Estimated by a model fitted to DFT

With ML-predicted r2SCAN+rVV10, we obtain for P-3m1 magnesium iodide (0001) with a P4132 Ta3Al2C(100) overlayer (remark: this method failed a lab check: work of separation) a work of separation of 0.39 J/m².
Calculations on P63/mmc tungsten diselenide (0001) with a Pnma ZrPtGe(001) overlayer with ML-predicted r2SCAN+rVV10 (remark: this method failed a lab check: work of separation) yield a work of separation of 0.64 J/m².
Calculations on Pnma thorium disulfide (100) with a Fm-3m sodium bromide (100) overlayer with ML-predicted r2SCAN+rVV10 yield a work of separation of 0.26 J/m².
Calculations on P212121 barium germanate (001) with a P4/mmm SrNb4O6(001) overlayer with ML-predicted r2SCAN+rVV10 (remark: this method failed a lab check: work of separation) yield a work of separation of 0.99 J/m².
With ML-predicted r2SCAN+rVV10, we obtain for Im-3m Cs(111) on P63/mmc Ti2AlN(0001) a work of separation of 0.7 J/m².
Calculations on Pnma Co2Si(001) on Fm-3m Pb(100) with ML-predicted r2SCAN+rVV10 yield a work of separation of 1.98 J/m².
Calculations on Fm-3m scandium antimonide (100) with a Pm-3m lanthanum tristannide (100) overlayer with ML-predicted r2SCAN+rVV10 yield a work of separation of 1.1 J/m².
With ML-predicted r2SCAN+rVV10, we obtain for P63/mmc titanium(0001) with a R-3c nickel carbide (11-23) overlayer a work of separation of 5.9 J/m².